Values estimated by a neural network (not simulated directly)

ML-DFT-HSE06 run on tetragonal Hf2Sr3S7 (#139) finished: electronic permittivity = 6.13
ML-DFT-r2SCAN run on HgMg5I12 (C2) finished: electronic permittivity by r2SCAN = 4.14
ML-DFT-r2SCAN run on ZrOSe (P213) finished: electronic permittivity = 8.2
ML-r2SCAN+U run on monoclinic V2TiO7 (#4) finished: electronic permittivity = 4.68
ML-DFT-r2SCAN run on rhombohedral CoU3NpBa5O18 (#166) finished: electronic permittivity = 4.96
ML-DFT-r2SCAN run on hexagonal CdYRbS3 (#186) finished: electronic permittivity by r2SCAN = 4.59
ML-DFT-r2SCAN run on orthorhombic Al2DyLaO6 (#31) finished: electronic permittivity by r2SCAN = 4.12
ML-DFT-HSE06 run on tetragonal ZrNI (#129) finished: electronic permittivity = 6.08
ML-DFT-HSE06 run on orthorhombic MgEr2S4 (#62) finished: electronic permittivity = 4.81
ML-DFT-r2SCAN run on Na3OI (P63/mmc) finished: electronic permittivity = 3.19
ML-r2SCAN+U and HSE06 run on Mn7Co3Ni2O16 (P21/m) finished: electronic permittivity = 5.39
ML-DFT-r2SCAN run on Sr2Ce2I7N5 (R-3m) finished: electronic permittivity = 4.60
ML-DFT-HSE06 run on orthorhombic ZnLiCl3 (#36) finished: electronic permittivity = 2.82
ML-DFT-HSE06 run on K2ZrS4 (Pbca) finished: electronic permittivity = 4.35
ML-DFT-HSE06 run on orthorhombic AlScZnO4 (#63) finished: electronic permittivity = 3.54
ML-DFT-r2SCAN run on orthorhombic BiGaCs4O5 (#63) finished: electronic permittivity = 3.32
ML-r2SCAN+U and HSE06 run on monoclinic FeCuSrF7 (#9) finished: electronic permittivity = 2.36
ML-DFT-HSE06 run on monoclinic KFeO4C (#14) finished: electronic permittivity = 2.94
ML-DFT-r2SCAN run on Lu2Zn3MoO9 (Cmc21) finished: electronic permittivity by r2SCAN = 4.43
ML-DFT-r2SCAN run on TaAg3AsNO9 (Pmn21) finished: electronic permittivity by r2SCAN = 4.14
ML-r2SCAN0 run on orthorhombic Ba2GeO4 (#36) finished: electronic permittivity = 3.20
ML-r2SCAN and r2SCAN+rVV10 run on monoclinic HgAg2GeTe3Se (#8) finished: electronic permittivity = 13.2
ML-PBEsol+U run on orthorhombic TiF4 (#43) finished: electronic permittivity = 2.41
ML-r2SCAN and r2SCAN+rVV10 run on CoSbTe (P213) finished: electronic permittivity = 25.8
ML-DFT-HSE06 run on triclinic VTi2CeCl4F4 (#2) finished: electronic permittivity = 3.18
ML-r2SCANh run on monoclinic Ga3InN4 (#8) finished: electronic permittivity = 5.59
ML-DFT-r2SCAN run on orthorhombic YBO2S (#36) finished: electronic permittivity = 3.77
ML-HSE06, on the structure from r2SCAN+rVV10 run on CsRbZrTe3 (Pbcm) finished: electronic permittivity in HSE06 = 5.58
ML-DFT-r2SCAN run on PrBi2O4I (P4/mmm) finished: electronic permittivity = 6.10
ML-DFT-HSE06 run on Sr3MoO6 (Cmc21) finished: electronic permittivity = 3.26
ML-PBEsol+U run on triclinic IrBiMgO5 (#2) finished: electronic permittivity = 15.4
ML-HSE06, on the structure from r2SCAN+rVV10 run on HfGeS3 (R3c) finished: electronic permittivity in HSE06 = 8.9